Rough figures, taken from calculations and perturbed at random.

If approximate HSE06 + spin-orbit coupling is used for In0.5Al0.5P/In0.25Ga0.75P on GaAs(001), the resulting valence band offset Ev(In0.5Al0.5P) − Ev(In0.25Ga0.75P) is -0.4 eV.
The table lists the approximate HSE06 + spin-orbit coupling valence band offset Ev(Si0.3125Ge0.59375Sn0.09375) − Ev(Si0.90625Ge0.09375) for Si0.3125Ge0.59375Sn0.09375/Si0.90625Ge0.09375 on Ge(001) as 0.18 eV.
System: InAs0.4375P0.5625/In0.625Al0.375As0.875P0.125 on InP(001); functional: approximate HSE06 + spin-orbit coupling; valence band offset Ev(InAs0.4375P0.5625) − Ev(In0.625Al0.375As0.875P0.125): about 0.13 eV.
The predicted valence band offset Ev(AlP) − Ev(AlAs0.9375P0.0625) for AlP/AlAs0.9375P0.0625 on GaAs(001), using approximate HSE06 + spin-orbit coupling, is about -0.2 eV.
For Si0.875Sn0.125/Si0.1875Ge0.8125 on Ge(001), the approximate HSE06 + spin-orbit coupling valence band offset Ev(Si0.875Sn0.125) − Ev(Si0.1875Ge0.8125) is -0.2 eV.
The approximate HSE06 + spin-orbit coupling prediction for the valence band offset Ev(GaAs) − Ev(In0.25Ga0.75P) of GaAs/In0.25Ga0.75P on AlAs0.375P0.625(001) is about 0.74 eV.
For AlN/Al0.75Ga0.25N on AlN(10−10) (remark: this method failed a lab check: barrier for holes), the approximate HSE06 + spin-orbit coupling valence band offset Ev(AlN) − Ev(Al0.75Ga0.25N) is -0.3 eV.
According to approximate HSE06 + spin-orbit coupling, the valence band offset Ev(Al0.0625Ga0.9375As) − Ev(In0.25Ga0.75As) for Al0.0625Ga0.9375As/In0.25Ga0.75As on GaAs(001) equals about 0.00 eV.
The approximate HSE06 + spin-orbit coupling prediction for the valence band offset Ev(In0.125Al0.875N) − Ev(AlN) of In0.125Al0.875N/AlN on Al0.625Ga0.375N(0001) (remark: this method failed a lab check: barrier for holes) is 0.5 eV.
Question: For Si0.375Ge0.625/Si on Si(110), what is the valence band offset Ev(Si0.375Ge0.625) − Ev(Si) in approximate HSE06 + spin-orbit coupling? Answer: about 0.73 eV.
